Machine-learning estimates, not calculations

With ML-estimated HSE06, we obtain for W at a site normally held by Ga directly beside Ni at an interstitial site in zinc-blende GaAs a binding energy (positive if they attract) (W_Ga(+1) + Ni_i(0) → W_Ga–Ni_i(+1)) of 0.27 eV. Calculations on a Cu atom occupying a Zr site next to Fe in place of one Zr atom in HfZrO4 in Pc (an ordered alloy) with ML-predicted HSE06 yield a binding energy for E_F pinned at the conduction band's bottom of -0.93 eV. Calculations on a complex of a carbon vacancy and interstitial lithium in C in Fd-3m with estimated HSE06 (remark: shallow levels aren't counted) yield an energy of the 0/-1 transition above the valence band top of 2.59 eV. With ML-HSE06, we obtain for barium substituting for indium next to phosphorus substituting for indium in crystalline InGaZnO4, with Ga and Zn ordered in rows (remark: shallow levels aren't counted) a thermodynamic +2/+1 level above the valence band of 0.38 eV.